1. Ni2BiSbO6 (P-1, triclinic): ML-HSE06 electronic contribution to the dielectric constant 4.70
2. Tl2O3 (P31c, trigonal): ML-HSE06, on the structure from r2SCANh electronic contribution to the relative permittivity at the HSE06 level 7.18
3. 4BS (Pb5O4(SO4)): ML-HSE06 electronic contribution to the dielectric constant 4.38
4. ordered Ac4Te1.75SeS0.25N2 (Cmc2_1, orthorhombic): ML-HSE06 electronic contribution to the dielectric constant 6.65
5. Ca6Ti3Se4O8 (P-1): ML-r²SCAN electronic contribution to the dielectric constant 5.90
6. ZnInSbSe (Pc, monoclinic): ML-HSE06 electronic contribution to the dielectric constant 9.2
7. Ca2ScSbO6 (P21/c): ML-r²SCAN electronic part of the relative permittivity at the r²SCAN level 3.89
8. Hf(CN2)Cl2 (P2_1, monoclinic): ML-r²SCAN electronic part of the relative permittivity at the r²SCAN level 3.49